Machine-learned estimates follow: all values approximate what the named method would give, and none is a calculation or measurement. Some random noise has been added.

Applied to Pd2Si(10-11) (Fe2P structure) covered first with Si impurities at 4.7e14 cm⁻² and then with Pb(001) (remark: this method has passed no lab check, and failed one on pairs that react), surrogate r2SCAN+rVV10 gives the interfacial work of separation (both surfaces relaxed, impurity retained by the one that binds it more strongly) as about 1.3 J/m².
The work of adhesion (energy per area to part the interface into relaxed surfaces, leaving the impurity where the energy is lower) for CoAl(110) on Ta-ended tungsten carbide-type TaN(10-11) with an amount of N equivalent to 1/4 ML trapped beneath the film (remark: this method has passed no lab check, and failed one on pairs that react), according to surrogate r2SCAN+rVV10, is about 2.95 J/m2.
The surrogate r2SCAN+rVV10 prediction for the impurity-modified work of separation of a layer of Au(001) on a substrate of tugarinovite-type MoO2(010) with 4.3 Si atoms per square nanometre sandwiched between them (remark: this method has passed no lab check, and failed one on pairs that react) is about 1.0 J/m².
Checked the surrogate r2SCAN relaxed interfacial work of separation for a layer of NiAl(110) on a substrate of molybdenum disilicide-type MoSi2(001) with 13.0 C atoms per square nanometre sandwiched between them (remark: not checked against measurements) and got 0.69 J/m².
For the Cu(111)/B-ended ReB2(0001) (rhenium diboride structure) stack with an amount of O equivalent to 0.56 ML between the layers (remark: not checked against measurements), the relaxed work of separation (impurity left on the energetically preferred surface) at the surrogate r2SCAN level of theory is 0.4 J/m².
Density functional theory with surrogate r2SCAN+rVV10 puts the interfacial work of separation for NiAl(110)/Hf-ended orthorhombic perovskite-type SrHfO3(101) with 12.1 atoms of C per square nanometre between film and substrate (remark: this method failed a lab check: a work of adhesion's change between two substrates) at 0.7 J/m².
Surrogate r2SCAN | an interface holding 1.1e15 atoms/cm² of H between TiAl(101) and TaN-ended Ta2N(11-21) (ε-Fe2N structure) (remark: not checked against measurements) | interfacial work of separation (both surfaces relaxed, impurity retained by the one that binds it more strongly) | 2.25 J/m²
For the Ru(0001)-on-MoO2(010) (tugarinovite structure) interface carrying Cl at 8.7 atoms per nm² (remark: not checked against measurements), surrogate r2SCAN gives the relaxed adhesion energy (work per area to split the interface, minimized over which surface keeps the impurity) as about 0.0 J/m².
Surrogate r2SCAN+rVV10 predicts the relaxed work of separation (impurity left on the energetically preferred surface) for the interface between CuZn(110) and rock salt-type ZrN(001) containing 2.1 atoms of Cr per square nanometre (remark: this method has passed no lab check, and failed one on pairs that react) to be 2.89 J/m2.
Surrogate r2SCAN+rVV10 | an interface holding 2.1 atoms/nm² of N between Cr(110) and CrB-type YSi(111) (remark: this method has passed no lab check, and failed one on pairs that react) | relaxed separation work | 2.93 J/m2
Surrogate r2SCAN puts the work of separation (relaxed, with the impurity staying on whichever surface gives the lower energy) for Cu(001) deposited over Ti at an areal density of 11.4 nm^-2 on B-ended aluminium diboride-type TaB2(0001) (remark: not checked against measurements) at about 3.9 J/m².
For a system consisting of a film of Ni(111) on PtCoO2(01-12) (delafossite structure) with an amount of H equivalent to 2/3 ML at the interface (remark: not checked against measurements), the surrogate r2SCAN work of separation (relaxed separated slabs minus the joined interface, per unit area, with the impurity on its preferred side) is 1.0 J/m2.
The table lists the surrogate r2SCAN+rVV10 work of separation for a film of In(101) on TiO2-ended cubic perovskite-type SrTiO3(001) with 9.2e14 atoms/cm² of F at the interface (remark: this method failed a lab check: a work of adhesion's change between two substrates) as 1.4 J/m².
With the surrogate r2SCAN functional, the work of separation for the Au(111)/PdCoO2(01-12) (delafossite structure) interface with O at a dose of 1.2e15 cm^-2 (remark: not checked against measurements) works out to about 0.22 J/m2.
For the In(101)-on-MoSi-ended Mo3Si(001) (A15 structure) interface carrying H at a dose of 6.7e14 cm^-2 (remark: this method has passed no lab check, and failed one on pairs that react), the work of separation expected from surrogate r2SCAN+rVV10 is about 1.1 J/m2.
For the work of separation (relaxed separated slabs minus the joined interface, per unit area, with the impurity on its preferred side) for the In(101)/ZrO2(001) (tetragonal zirconia structure) stack with F impurities at 5.8e14 cm⁻² between the layers (remark: not checked against measurements), the surrogate r2SCAN value is 1.2 J/m2.
As for Pb(001)/MnP-type NiSi(011) with an amount of N equivalent to 0.56 ML between film and substrate (remark: not checked against measurements), the relaxed work of separation (cost per unit area of detaching the film, with the impurity on the more favourable face) with surrogate r2SCAN comes out at 1.0 J/m².
For a system consisting of Pt(111) on fluorite-type CeO2(111) with 5.6 atoms/nm² of C between them (remark: not checked against measurements), the surrogate r2SCAN relaxed separation work (lower of the values for leaving the impurity on the film or on the substrate) is 1.30 J/m².
